Estimates, from a fitted model

For each compound: ML-estimated lattice constant a [Å]; ML-estimated formation enthalpy [eV/atom]; ML-estimated bulk modulus K [GPa]; ML-estimated Debye temperature θ_D [K]
Mn2N6Sb3 [I4/mmm, tetragonal]: 6.26 0.11 90 348
NdPtIrIn [F-43m, cubic]: 6.7 -0.74 140 201
Zr2Ni21B5.98N0.02 [Fm-3m, cubic]: 11.4 -0.36 220 447
HfFeGeIr [F-43m, cubic]: 6.6 -0.62 210 297
TbAsIrO [P4/nmm]: 3.93 -1.9 130 268
Cs2K0.15Li0.85YCl6 [Fm-3m]: 10.6 -2.5 21 199
BaLu2PtO5 [P4/mbm, tetragonal]: 6.8 -3.0 160 330
MnNiSn [P63/mmc, hexagonal]: 5.28 -0.24 90 303
Cs3TbS3O12 [R3c]: 10.5 -2.2 27 230
tin ditelluride (SnTe2) [I-42d, tetragonal]: 5.69 -0.21 20 147
Cs6SI12 [R-3]: 13.6 -1.1 9 88.6
PrGeI [P-3m1]: 4.29 -1.2 28 168
Ba0.4Ce0.6Cu9Si4 [I4/mcm]: 9.5 -0.25 120 380
K3TiSb5 [P63/mcm]: 10.7 -0.49 21 169
NaRhVF6 [P42/mnm, tetragonal]: 6.00 -2.6 52 326
Nb4P5 [I4/m]: 8.4 -1.0 150 480
Dy2Al4CoGe2 [I4/mmm, tetragonal]: 4.13 -0.69 90 361
ReCe3O8 [P213, cubic]: 7.7 -3.2 130 360
Cr3IrNi [Pm-3m]: 3.68 -0.09 190 419
Li2Al4NiGe2 [I4/mmm, tetragonal]: 5.23 -0.36 73 410
BaGd4NiO8 [Fd-3m]: 7.7 -3.3 140 380
Al3CoNiRu [Pm-3m, cubic]: 3.37 -0.64 170 525
Ce2Ti2O7 [Fd-3m]: 8.9 -3.6 180 490
LaAgPb3 [I4mm, tetragonal]: 5.18 -0.40 55 148
DyMnAs0.81N0.19O [P4/nmm, tetragonal]: 3.96 -2.1 90 293
KSn4V3O12 [R3c, rhombohedral]: 8.1 -2.2 120 423
In2FeS3.64Se0.36 [Fd-3m, cubic]: 10.4 -0.69 65 268
KNdH2Se2O9 [P3121, trigonal]: 7.3 -1.7 41 305
Ga2HfPd [I4mm]: 6.23 -0.67 140 311
LiZn0.15Al0.85 [Fd-3m]: 7.3 -0.21 46 498
Lu4PdSn12 [Im-3m, cubic]: 8.6 -0.50 71 221
CaMn1.3Fe0.7As2 [I4/mmm, tetragonal]: 4.09 -0.71 54 267